Surrogate-model predictions

We ran ML-HSE06 on Br on the O sublattice next to the Li_i defect in monoclinic HfO2 and found that its association energy for Br_O(+1) + Li_i(+1) → Br_O–Li_i(+2) is -0.03 eV. When the S_N-C_i complex in wurtzite AlN is calculated with ML-estimated HSE06, the reaction energy gain for S_N(+1) + C_i(+1) → S_N–C_i(+2) is -0.67 eV. We ran ML-estimated HSE06 on the nearest-neighbour pair of the Te-on-Si substitution and a single Ru atom replacing Si in 4H-SiC (P63mc) (remark: shallow levels aren't counted) and found that its ε(+1/0) referenced to the valence band edge is 2.37 eV.